Crystal; Symmetry; Case; Functional; Result
(10-12) LiHfSe2 surface; P-3m1; -; ML-RPBE; RPBE adsorption energy of H 0.19 eV
(111) WNi6Be surface; Fm-3m; -; ML-RPBE; RPBE adsorption energy of H -0.66 eV
Au3AlBi2; Pm; (101) surface; ML-RPBE; RPBE adsorption energy of H 0.04 eV
(401) La3Ag2Sn4 surface; C2/m; -; ML-DFT (r2SCAN); r²SCAN adsorption energy of H -0.36 eV
PtIn; Pm-3m; (110) surface; ML-RPBE; RPBE E_ad(CO) -0.64 eV
(0001) Ni2Bi3 surface; R-3c; -; ML-DFT (r2SCAN); r²SCAN adsorption energy of F -0.10 eV
HgZn3Te4; P-43m; (110) surface; an ML model of the study of adsorption in HSE06 (starting from r2SCAN+rVV10's structures); HSE06 adsorption energy of S 0.55 eV
(0001) BaHg2 surface; P6/mmm; -; ML-RPBE; RPBE adsorption energy of C 4.19 eV
(001) CeCoAl4Si2 surface; Pm; -; an ML model of the study of adsorption in HSE06 (starting from r2SCAN's structures); HSE06 adsorption energy of H -0.51 eV
(111) Sc3As surface; Pnma; -; an ML model of the study of adsorption in HSE06 (starting from r2SCAN+rVV10's structures); HSE06 adsorption energy of O -3.88 eV
(001) LaAl3 surface; Pnma; -; ML-RPBE; RPBE adsorption energy of Cl -1.90 eV
(10-13) Ti7Zn3Hg2IrOs surface; P-3m1; -; ML-RPBE; RPBE adsorption energy of H -0.79 eV
ZrSi2S6; P21/c; (10-2) surface; ML-RPBE; RPBE adsorption energy of H 0.85 eV
(100) HfSbSe surface; P213; -; ML-RPBE; RPBE adsorption energy of N -0.04 eV
(111) Mg8PdGa7Bi8 surface; F-43m; -; ML-RPBE; RPBE adsorption energy of S -0.96 eV
In2GeTePdRh; Amm2; (001) surface; ML-DFT (r2SCAN); r²SCAN adsorption energy of N 1.64 eV
(11-3) TiNi3B2 surface; C2/m; -; ML-RPBE; RPBE E_ad(OH) -1.08 eV
(112) TiNiGa4 surface; Cmcm; -; ML-RPBE; RPBE adsorption energy of H -0.27 eV
(001) Ag2BeSnSe2S2 surface; C2; -; an ML model of the study of adsorption in HSE06 (starting from r2SCAN+rVV10's structures); HSE06 adsorption energy of O 1.82 eV
AgIr2S4; Fd-3m; (100) surface; ML-RPBE; RPBE E_ad(CO) -1.32 eV
(110) PrCo5Si2MoRh surface; Cmcm; -; ML-RPBE; RPBE adsorption energy of N -0.96 eV
Fe4Y; I4/m; (120) surface; ML-DFT (r2SCAN); r²SCAN adsorption energy of O -2.53 eV
(111) OsMg4 surface; P-1; -; ML-RPBE; RPBE adsorption energy of C 2.32 eV
(041) W6I13F surface; Cc; -; ML-BEEF-vdW, on RPBE's structures; ΔE_ads of H* (DFT, BEEF-vdW) 0.40 eV
(12-2) Bi16TiSn15O56 surface; P-1; -; an ML model of the study of adsorption in HSE06+D4 (starting from r2SCAN's structures); adsorption energy E_ads of HCOO calculated using HSE06 with the D4 dispersion correction -0.77 eV
(100) Hg6ZnO8 surface; Fm-3m; -; ML-RPBE; RPBE adsorption energy of O 3.22 eV
In4Ga5Sn; P4/nmm; (201) surface; ML-RPBE; RPBE adsorption energy of N 0.84 eV
CaLaZr2; Amm2; (001) surface; ML-DFT (r2SCAN); r²SCAN adsorption energy of O -3.06 eV
(111) Y2Ru3Si3 surface; Pmmn; -; ML-RPBE; RPBE adsorption energy of Cl -2.08 eV
(100) Ge10Te3 surface; Im-3; -; an ML model of the study of adsorption in HSE06 (starting from r2SCAN+rVV10's structures); HSE06 adsorption energy of S -0.51 eV
SrNi4B; Imma; (013) surface; ML-DFT (r2SCAN); r²SCAN adsorption energy of F -2.20 eV
(310) GdAlSi surface; I41md; -; ML-RPBE; RPBE adsorption energy of C 2.36 eV